Machine-learning estimates for materials that may not exist:

When Ba2BiHgO6 [Fm-3m] is calculated with ML-r²SCAN, the B<sub>0</sub> is 115 GPa.